To the reader: each result here is what a machine-learned model estimates the named functional would give, not a calculation or measurement. Some random noise has been added.

Going by ML-predicted r2SCAN+rVV10, the relaxed interfacial work of separation for Ni (111) on AlF₃ (112̄0) with a sheet density of 1.2e15 B atoms per cm² between them (remark: this method failed a lab check: a work of adhesion's change between two substrates) should be 0.2 J m-2.
Estimated work of separation after relaxation for NiAl (110) in contact with Ti-terminated TiB₂ (0001) across an interface containing 13.8 atoms/nm² of Cl (remark: this method has passed no lab check, and failed one on pairs that react) (ML-predicted r2SCAN+rVV10): 0.6 J m-2.
We consider the Ag (001)/NbSi₂ (112̄1) junction incorporating 12.1 atoms of O per square nanometre (remark: not checked against measurements), for which the ML-predicted r2SCAN interfacial work of separation is 0.6 J m-2.
Estimated work of separation for the interface between Sb (0001) and Sr₂TiO₄ (001) containing an amount of S equivalent to 1.71 ML (remark: not checked against measurements) (ML-predicted r2SCAN): about 0.1 J m-2.
The work of separation (relaxed, with the impurity staying on whichever surface gives the lower energy) that ML-predicted r2SCAN assigns to Ag (111) on NiGe (111) with Zr at a coverage of 1/3 ML trapped beneath the film (remark: not checked against measurements) is 1.8 J m-2.
In the ML-predicted r2SCAN+rVV10 description of TiAl (101)/TaN-terminated Ta₂N (112̄1) with 13.7 atoms/nm² of N between film and substrate (remark: this method has passed no lab check, and failed one on pairs that react), the work of separation (relaxed separated slabs minus the joined interface, per unit area, with the impurity on its preferred side) is 2.87 J m-2.
For the work of separation after relaxation for the Pt (111)/Ta₃N₅ (110) junction incorporating N at a dose of 9.8e14 cm^-2 (remark: not checked against measurements), the ML-predicted r2SCAN value is 0.2 J m-2.
Checked the ML-predicted r2SCAN impurity-modified work of separation for the In (101)/RuO₂ (110) interface with an amount of Cl equivalent to 0.90 ML (remark: not checked against measurements) and got about 0.99 J m-2.
Method: ML-predicted r2SCAN+rVV10; property: work of separation (relaxed, with the impurity staying on whichever surface gives the lower energy); structure: Os (0001)/B-terminated ScB₂ (0001) with 2/3 ML of Cl between film and substrate (remark: this method has passed no lab check, and failed one on pairs that react); value: about 0.9 J m-2.
[ML-predicted r2SCAN+rVV10] The interfacial work of separation (both surfaces relaxed, impurity retained by the one that binds it more strongly) for CoAl (110) deposited over 9.2e14 atoms/cm² of N on tungsten carbide-type TaN (101̄0) (remark: this method has passed no lab check, and failed one on pairs that react) is about 1.78 J m-2.
The predicted work of separation after relaxation for In (101)/Si₂N₂O (010) with Cl at an areal density of 7.0 nm^-2 between film and substrate (remark: not checked against measurements), using ML-predicted r2SCAN, is about 0.8 J m-2.
The ML-predicted r2SCAN value of the relaxed work of separation for the interface between Hf (0001) and Pd₂Si (112̄1) containing 2.8e14 Al atoms per square centimetre (remark: not checked against measurements) is 3.18 J m-2.
System: β-gallia-type Ga₂O₃ (010) covered first with an amount of F equivalent to 0.86 ML and then with Ni (001) (remark: this method failed a lab check: a work of adhesion's change between two substrates); functional: ML-predicted r2SCAN+rVV10; work of separation after relaxation: about 0.66 J m-2.
